{"formula": "Y6As5S(100)", "sg": "C2/m", "xc": "ML-r²SCAN", "work function [eV]": 3.34}
{"formula": "rock-salt neptunium monophosphide(100)", "xc": "ML-r²SCAN", "work function [eV]": 3.38}
{"formula": "CaEuBi2", "sg": "I4/mmm", "case": "(114) surface", "xc": "ML-PBEsol", "work function [eV]": 3.55}
{"formula": "Ti2AlB2(101)", "sg": "P4/mnc", "xc": "ML-r²SCAN", "work function [eV]": 4.21}
{"formula": "LaNiSc2", "sg": "Cmcm", "case": "(110) surface", "xc": "ML-r²SCAN", "work function [eV]": 2.73}
{"formula": "U2RuC2(112)", "sg": "I4/mmm", "xc": "ML-r²SCAN", "work function [eV]": 2.98}
{"formula": "Mn2Pt5Ga(010)", "sg": "Pbam", "xc": "ML-r²SCAN", "work function [eV]": 4.78}
{"formula": "LaIrP2(10-14)", "sg": "R-3m", "xc": "ML-r²SCAN", "work function [eV]": 3.64}